Estimated by a model fitted to DFT

{"compound": "I41/amd YSi2(001) on I4/mmm Y2BiO2(001)", "method": "estimated r2SCAN+rVV10", "work of separation [J/m²]": 2.45}
{"compound": "CoAl(110) (Pm-3m)/Mo5Si3(110) (I4/mcm)", "method": "estimated r2SCAN+rVV10", "work of separation [J/m²]": 4.01}
{"compound": "TaTe4(100) (P4/mcc)/Pd2Ge(10-10) (P-62m)", "method": "estimated r2SCAN+rVV10", "work of separation [J/m²]": 1.36}
{"compound": "MoN(10-10) (P6_3mc)/UO3(110) (Pm-3m)", "method": "estimated r2SCAN+rVV10", "remark": "this method failed a lab check: work of separation", "work of separation [J/m²]": 1.66}
{"compound": "RuAl(110) on top of B-terminated MgB2(0001) (aluminium diboride type)", "method": "estimated r2SCAN+rVV10", "remark": "this method has passed no lab check, and failed one on pairs that react", "work of separation [J/m²]": 5.13}
{"compound": "TiRu(111) (Pm-3m)/ZrO2(101) (P4_2/nmc)", "method": "estimated r2SCAN+rVV10", "remark": "this method failed a lab check: work of separation", "work of separation [J/m²]": 2.19}
{"compound": "Al2O3(100) (C2/m)/Na2Se(111) (Fm-3m)", "method": "estimated r2SCAN+rVV10", "work of separation [J/m²]": 0.32}
{"compound": "Fdd2 Y3Ge5(001) on I4/mcm Ta2B(001)", "method": "estimated r2SCAN+rVV10", "work of separation [J/m²]": 4.24}
{"compound": "Ta2AlC(0001) (P6_3/mmc)/CaGe2O5(010) (P-1)", "method": "estimated r2SCAN+rVV10", "remark": "this method failed a lab check: work of separation", "work of separation [J/m²]": 2.3}
{"compound": "ThGe(100) (Fm-3m)/TiSi(210) (Pnma)", "method": "estimated r2SCAN+rVV10", "work of separation [J/m²]": 2.04}
{"compound": "AgMg(110) on Al-ended Ta2AlC(0001) (211 MAX structure)", "method": "estimated r2SCAN+rVV10", "remark": "this method has passed no lab check, and failed one on pairs that react", "work of separation [J/m²]": 2.4}
{"compound": "Cu(111) (Fm-3m)/Bi2Se3(0001) (R-3m)", "method": "estimated r2SCAN+rVV10", "remark": "this method failed a lab check: work of separation", "work of separation [J/m²]": 0.96}
{"compound": "Os(0001) (P6_3/mmc)/TaB(111) (Cmcm)", "method": "estimated r2SCAN+rVV10", "work of separation [J/m²]": 5.55}
{"compound": "La(0001) (P6_3/mmc)/PrH2(111) (Fm-3m)", "method": "estimated r2SCAN+rVV10", "work of separation [J/m²]": 1.53}
{"compound": "R-3m BaTiF6(01-12) on F-43m BeSe(100)", "method": "estimated r2SCAN+rVV10", "work of separation [J/m²]": 0.8}
{"compound": "In(001) (I4/mmm)/PdCu3(111) (Pm-3m)", "method": "estimated r2SCAN+rVV10", "work of separation [J/m²]": 2.29}
{"compound": "Fm-3m HfN(100) on Pnma LaScO3(001)", "method": "estimated r2SCAN+rVV10", "remark": "this method failed a lab check: work of separation", "work of separation [J/m²]": 2.26}
{"compound": "LuRh2(111) (Fd-3m)/Pd2Ge(10-10) (P-62m)", "method": "estimated r2SCAN+rVV10", "work of separation [J/m²]": 3.47}
{"compound": "P63/mmc AuSn(10-10) on Fm-3m YH2(111)", "method": "estimated r2SCAN+rVV10", "work of separation [J/m²]": 1.34}
{"compound": "CdSe(0001)A (P6_3mc)/Li2O(111) (Fm-3m)", "method": "estimated r2SCAN+rVV10", "work of separation [J/m²]": 0.37}
{"compound": "NiAl(110) (Pm-3m)/TaRu(111) (P4/mmm)", "method": "estimated r2SCAN+rVV10", "work of separation [J/m²]": 4.19}
{"compound": "HoRh(111) (Pm-3m)/Bi2Te2S(0001) (R-3m)", "method": "estimated r2SCAN+rVV10", "remark": "this method failed a lab check: work of separation", "work of separation [J/m²]": 1.86}
{"compound": "TaN(100) (Fm-3m)/Ti3AlC2(0001) (P6_3/mmc)", "method": "estimated r2SCAN+rVV10", "work of separation [J/m²]": 3.99}
{"compound": "Ti3B4(001) (Immm)/Yb(110) (Fm-3m)", "method": "estimated r2SCAN+rVV10", "work of separation [J/m²]": 1.59}